| Crystal | Method | Remark | Electron barrier [eV] |
|---|---|---|---|
| film of fcc platinum (110) on tetragonal tellurium dioxide (101) | ML-r²SCAN+rVV10 with HSE06 band edges | this method failed a lab check | 2.00 |
| Im-3m Ta(100) on R-3 MnTiO3(01-12) | ML-r²SCAN+rVV10 with HSE06 band edges | this method failed a lab check | 0.94 |
| film of hexagonal scandium diboride (112̄0) on trigonal silicon nitride (101̄0) | ML-r²SCAN+rVV10 with HSE06 band edges | this method failed a lab check | 3.54 |
| film of hexagonal magnesium (101̄0) on cubic potassium chloride (100) | ML-r²SCAN+rVV10 with HSE06 band edges | this method failed a lab check | 1.67 |